Neural-network predictions for materials that may not exist (not simulated directly):

Crystal & Space group & Case & Method & Remark & Result \\
\hline
Cd4Zn6Sr5Sb10 & Pnma, orthorhombic & at 300 K & ML-r2SCAN+rVV10 & - & κL (isotopically pure) 0.75 W/m-K \\
amorphous Si-Ca-Y-O-N (cation ratio Si:Ca:Y = 79:13:8, N/(N+O) = 0.59) & - & - & ML-r2SCAN+rVV10 & a learned potential made the glass & energy of formation from the elements -1.94 eV per atom \\
HfCr2 & Cmcm & - & ML-r2SCAN & - & plasma frequency ωp 2.32 eV \\
Li4Cr3VO8 & P21 & - & ML-r2SCAN+U & - & ΔHf -2.41 eV per atom \\
BiAsO4 & I41/amd, tetragonal & - & ML-r2SCAN, quasi-harmonic to first order & - & αV/3 at 300 K (r2SCAN) 7.1 10⁻⁶/K \\
ZrMgO3 & R3c, rhombohedral & H interstitial (H_{i}) & an ML model of the study of a defect (r2SCAN, against HSE06's band edges) & further charges may be stable & E_form (mid-gap Fermi level, growth conditions favoring the defect) 0.95 eV \\
YSr2Sb3Te8 & C2/m, monoclinic & at 300 K & ML-r2SCAN+rVV10 & - & κL (isotopically pure) 1.07 W/m-K \\
CrLaO4I & P-1, triclinic & - & ML-r2SCAN+U & - & compression modulus 44.7 GPa \\
PbSn0.75Zr0.25O3/AgNb0.5Ta0.5O3 heterojunction, pseudomorphic on CaTiO3(001) & - & - & an ML model of a dielectric-dependent hybrid with spin–orbit coupling & this method failed a lab check & valence-band edge of PbZr0.25Sn0.75O3 above that of AgTa0.5Nb0.5O3 -0.18 eV \\
HfN on InAs(001) & - & - & ML-r2SCAN & - & interfacial energy σ 1.10 J m-2 \\
ordered Mg0.25Zn0.75S & P-43m, cubic & - & ML-r2SCAN & - & static k value 8.0 \\
3C-Ag (100)/tetragonal Y2Ge2O7 (001) interface & - & - & ML-r2SCAN+rVV10 & this method failed a lab check & ideal work of separation 0.72 J m-2 \\